Properties predicted by machine learning for possibly hypothetical materials.

At the ML-r²SCAN+rVV10 level, bilayer SiAsO3F (remark: this method failed a lab check) shows a work of separation of 0.232 J m-2.
At the ML-r²SCAN+U level, MgMnBr2F2 [P2/c] shows a me* of 0.81 m0.
At the ML-r²SCAN+rVV10 with HSE06 band edges level, N incorporated on the Te sublattice (N_Te) in molybdenum ditelluride [P-6m2, no. 187] (in the growth that favours it most) (remark: further charges may be stable) shows an E_form (EF at midgap) of 1.48 eV.
At the ML-r²SCAN+rVV10 with HSE06 band edges level, the orthorhombic SrZrO3(010)/CuSbS2(001) heterojunction shows an Ev(SrZrO3) - Ev(CuSbS2) of -1.54 eV.
At the ML-r²SCAN+rVV10 level, amorphous Ge34Ti66 (remark: a learned potential made the glass) shows a volumetric mass density of 5.19 g/cm3.
At the ML-r2SCAN meta-GGA level, Ra2ZrTiO6 [Fm-3m, no. 225] shows a mean linear CTE at 300 K of 9.9 ×10⁻⁶ K⁻¹.
According to ML-r2SCAN meta-GGA, a (100) slab of Sc3Zn5Fe2Ag5O15 [C2/m, no. 12] (from the bulk band edges) has an ionization potential (IP) of 5.06 eV.
At the ML-r²SCAN+rVV10 level, Sc2GeSe [R-3m, no. 166] shows a predicted band gap of 0.00 eV.
At the ML-r²SCANh level, RaSeO3 [P21/m, no. 11] (remark: without LO-TO splitting) shows a highest Γ-point phonon frequency of 808 cm-1.
According to ML-r²SCAN+rVV10, V7Ni8SnTe32 [Cm, no. 8] has a B0 of 34.3 GPa.
At the ML-r²SCAN+rVV10 with HSE06 band edges level, Re(0001)/α-silicon nitride-type Si3N4(10−10) shows an n-type Schottky barrier of 3.90 eV.
According to ML-r²SCAN+rVV10, amorphous Ge10Sb24Sn5Te61 (remark: a learned potential made the glass) has a volumetric mass density of 5.80 g/cm3.
At the ML-HSE06 hybrid DFT level, Ca2CrTaO6 [P21/m] shows an ε_inf of 4.45.
At the ML-r2SCAN meta-GGA level, Pd6AlSnSi [P-6, no. 174] shows an E_f of -0.67 eV/atom.
According to ML-r²SCAN with HSE06 band edges, Pr incorporated on the Ba sublattice (Pr_Ba) in BABF [P-62c, no. 190] (remark: further charges may be stable; 4f levels left out) has a (+/0) thermodynamic transition level above the valence band edge of 7.08 eV.
According to ML-r2SCAN meta-GGA, Zn3HfZr2O9 [P-3m1] has a hole effective mass of 1.79 m0.
At the ML-r²SCAN+rVV10 level, Cs6Y25C9S7 [P1, no. 1] shows a shear modulus of 20.2 GPa.
According to ML-r²SCAN+rVV10 with HSE06 band edges, Bi incorporated on the Pb sublattice (Bi_Pb) in lead(II) oxide [P4/nmm, no. 129] (remark: further charges may be stable) has a (0/−) thermodynamic transition level above the valence band edge of 2.06 eV.
According to ML-r2SCAN meta-GGA, a (10-10) slab of K3ScNb2O8 [P3221, no. 154] has an ionization potential (IP) of 5.72 eV.
According to ML-r²SCAN+rVV10, Fd-3m YPt2(100) on P63/mmc InGaO3(0001) (remark: this method failed a lab check) has a work of separation of 2.94 J m-2.
At the ML-r²SCAN, from the Fermi surface level, TaNi6In5 [Cmmm, no. 65] shows an average plasma frequency ωp of 3.73 eV.
At the ML-r²SCAN+rVV10 with HSE06 band edges level, MgAg(110) deposited on K2PtCl6(110), fit 3 (remark: this method failed a lab check) shows an n-type Schottky barrier of 0.42 eV.
According to ML-r2SCAN meta-GGA, Y2CuAs3O [Pnma] has a Drude plasma energy ħΩ_p of 2.67 eV.
At the ML-r2SCAN meta-GGA level, amorphous Hf11P23Y66 (remark: a learned potential made the glass) shows a formation energy of -0.60 eV/atom.